* La2PdGa2 in C2/m: ML-DFT (r2SCAN) atomic volume 24.9 Å3/atom